Surrogate-model predictions

With surrogate HSE, we obtain for the Ge_Ga–Si_O center in beta-Ga2O3 a binding energy (positive if they attract) (between neutral defects) of 1.61 eV.

With ML-HSE, we obtain for F on O's site next to Nb on Y's site in cubic Y2O3 (Ia-3) a binding energy (positive if they attract) (Fermi level at mid-gap) of -0.4 eV.

Calculations on the P_Si–Pd_Si center in c-Si with ML-predicted HSE yield a binding energy (positive if they attract) (between neutral defects) of 1.14 eV.

Calculations on the N_O–Mn_i center in cassiterite (SnO2) with ML-estimated HSE yield a binding energy (positive if they attract) (N_O(0) + Mn_i(+1) → N_O–Mn_i(+1)) of 1.37 eV.

Calculations on the Ag_C–V_C center in 4H-SiC with ML-HSE yield a binding energy (positive if they attract) (Fermi level at the valence band's top) of 1.27 eV.

Calculations on the La_W–Si_S center in 2H-WS2 (P6_3/mmc) with surrogate HSE yield a binding energy (positive if they attract) (La_W(-1) + Si_S(-1) → La_W–Si_S(-2)) of -0.02 eV.

With surrogate HSE, we obtain for Se on O's site next to Zr on Al's site in α-Al2O3 (R-3c) a binding energy (positive if they attract) (Se_O(0) + Zr_Al(+1) → Se_O–Zr_Al(+1)) of 0.21 eV.

With ML-predicted HSE, we obtain for Si on Hf's site next to interstitial Cu in HfO2 (Pca21) a binding energy (positive if they attract) (Si_Hf(0) + Cu_i(+1) → Si_Hf–Cu_i(+1)) of 1.1 eV.

With ML-predicted HSE, we obtain for the Si_Ge–Li_i center in tetragonal GeO2 a binding energy (positive if they attract) (Fermi level at the conduction band's bottom) of 0.08 eV.

Calculations on the Re_Zr–Y_Zr center in baddeleyite (ZrO2) with ML-HSE yield a binding energy (positive if they attract) (Re_Zr(+2) + Y_Zr(-1) → Re_Zr–Y_Zr(+1)) of 0.53 eV.

With estimated HSE, we obtain for the K_i–N_i center in ZrHfO4 (Pc) (ordered alloy structure) a binding energy (positive if they attract) (K_i(+1) + N_i(+2) → K_i–N_i(+3)) of -0.12 eV.

With ML-HSE, we obtain for the W_Ga–Ni_i center in wurtzite GaN (P6_3mc) a binding energy (positive if they attract) (W_Ga(0) + Ni_i(0) → W_Ga–Ni_i(0)) of 0.68 eV.

With ML-predicted HSE, we obtain for the O_N–W_B center in cubic BN a binding energy (positive if they attract) (between neutral defects) of 2.96 eV.

Calculations on Si on B's site next to interstitial vanadium (V, which isn't a vacancy) in cubic BAs (F-43m) with ML-HSE yield a binding energy (positive if they attract) (Fermi level at the valence band's top) of -0.36 eV.

With ML-estimated HSE, we obtain for Cl on As's site next to Li on Al's site in zinc-blende AlAs (F-43m) a binding energy (positive if they attract) (Fermi level at the conduction band's bottom) of 1.06 eV.

With ML-predicted HSE, we obtain for the F_O–In_Ti center in anatase TiO2 a binding energy (positive if they attract) (between neutral defects) of 3.05 eV.

With surrogate HSE, we obtain for the P_C–Te_C center in diamond (C) a binding energy (positive if they attract) (P_C(0) + Te_C(0) + e⁻ → P_C–Te_C(-1)) of 1.72 eV.

Calculations on the P_Te–Te_i center in zinc-blende CdTe (F-43m) with ML-estimated HSE yield a binding energy (positive if they attract) (between neutral defects) of 1.07 eV.

With ML-HSE, we obtain for B on Si's site next to Nb on Si's site in β-Si3N4 (P63/m) a binding energy (positive if they attract) (between neutral defects) of 3.28 eV.

With ML-estimated HSE, we obtain for the La_Mg–V_O center in rock-salt MgO a binding energy (positive if they attract) (La_Mg(+1) + v_O(0) + e⁻ → La_Mg–v_O(0)) of 0.81 eV.

With ML-estimated HSE, we obtain for Cu on Be's site next to Ga on Be's site in wurtzite BeO (P63mc) a binding energy (positive if they attract) (between neutral defects) of 4.66 eV.

With estimated HSE, we obtain for the Hf_Si–O_N center in Si2N2O (Cmc2_1) a binding energy (positive if they attract) (Fermi level at mid-gap) of 0.74 eV.

Calculations on the Li_i–N_i center in cubic GaAs with ML-estimated HSE yield a binding energy (positive if they attract) (Li_i(+1) + N_i(-1) → Li_i–N_i(0)) of 0.89 eV.

With surrogate HSE, we obtain for Na on Sn's site next to Re on Sn's site in α-SnO (P4/nmm) a binding energy (positive if they attract) (Na_Sn(-1) + Re_Sn(+1) → Na_Sn–Re_Sn(0)) of 0.45 eV.